Learned estimates of DFT results for possibly hypothetical materials.

We ran ML-r2SCAN meta-GGA on V3Ni2In3 [P-62m] and found that its Im ε_inter at ħω = 2 eV is 22.9.

We ran ML-r2SCAN meta-GGA on CaMgLi2 [P-1, No. 2] and found that its Im ε_inter at ħω = 2 eV is 3.04.

We ran ML-r2SCAN meta-GGA on CuZnP [R3m] and found that its Im ε_inter at ħω = 2 eV is 7.2.

When SnGaZnMg [F-43m, No. 216] is calculated with ML-r2SCAN meta-GGA, the Im ε_inter at ħω = 2 eV is 19.4.

We ran ML-r2SCAN meta-GGA on ZnIr3Pd6 [C2/m, No. 12] and found that its Im ε_inter at ħω = 2 eV is 25.9.

When Au14Zn2TiMgCa [Cmmm, No. 65] is calculated with ML-r2SCAN meta-GGA, the Im ε_inter at ħω = 2 eV is 18.4.

We ran ML-r2SCAN meta-GGA on CrRh4Zn3 [R-3m, No. 166] and found that its Im ε_inter at ħω = 2 eV is 28.6.

When Ni3V2Mn4S12 [Pm, No. 6] is calculated with ML-r2SCAN meta-GGA, the Im ε_inter at ħω = 2 eV is 11.2.